Surrogate-model predictions for real and hypothetical materials:

FLiO₄SeZn(1 0 0) surface in C2/c, from the bulk band edges by ML-r²SCAN => ionisation energy 8.28 eV